A fitted model's guesses:

We ran ML-HSE on orthorhombic K2CsTaTe4 (potassium cesium tantalum telluride) [Fddd, orthorhombic] and found that its predicted bandgap is 2.09 eV.
We ran ML-r2SCAN+rVV10, averaged at 300 K on orthorhombic YGaN2 (yttrium gallium nitride) [Pmma, orthorhombic] and found that its mean hole effective mass m_h* is 0.84 m0.
When the crystalline Ti3ScN4/a-SiO2 interface is calculated with ML-r²SCAN (remark: a learned potential made the glass), the unrelaxed work of adhesion is 0.87 J m⁻².
We ran ML-r²SCAN on Cs4PrDy2BiSeS7 [P3m1] and found that its modulus of rigidity (G) is 24.2 GPa.
We ran ML-r²SCAN on a (111) slab of cubic intermetallic TaLa3 [Pm-3m, cubic] and found that its surface energy σ is 0.78 J m⁻².
When monoclinic Nd6NpSe3O12 [P21/c, monoclinic] is calculated with ML-r²SCAN, the E_f is -3.12 eV atom⁻¹.
When cubic LiBa4U3O12 (lithium barium uranium oxide) [Im-3m, cubic] is calculated with ML-r2SCAN+U, the modulus of rigidity (G) is 54 GPa.
We ran ML-r2SCAN+D3 on amorphous Ge19As12Si13Ga56 (remark: a learned potential made the glass) and found that its energy of formation per atom is -0.37 eV atom⁻¹.
We ran ML-r²SCAN on rhombohedral SrAlP (strontium aluminum phosphide) [R3m, rhombohedral] and found that its room-temperature resistivity is 48 uOhm cm.
When a (11-23) slab of hexagonal intermetallic Ti2Cu3Be [P63/mmc, hexagonal] is calculated with ML-r²SCAN, the surface energy σ is 2.17 J m⁻².
When a (013) slab of orthorhombic intermetallic Ta9Mo2Tc9 [Pmmm, orthorhombic] is calculated with ML-r²SCAN, the surface energy σ is 3.24 J m⁻².
When amorphous In58Ni25B17 oxynitride with 13% N is calculated with ML-r²SCAN (remark: a learned potential made the glass), the DC dielectric constant is 15.2.
We ran ML-r²SCAN on hexagonal Ba4Zn15In3Ga2Cu5Ni3 [P-6m2, hexagonal] and found that its E_f is -0.20 eV atom⁻¹.
When Ta3Sn on Si(111) is calculated with ML-r2SCAN with HSE06 band edges (remark: this method failed a lab check), the Φ_Bn is 0.37 eV.
We ran ML-r²SCAN on the (001) surface of Mg2CrIn2FeS8 [P1] and found that its ionization potential (IP) is 5.89 eV.
We ran ML-r²SCAN on a (111) slab of monoclinic CoV5C3 (cobalt vanadium carbide) [C2/m, monoclinic] and found that its surface energy σ is 2.75 J m⁻².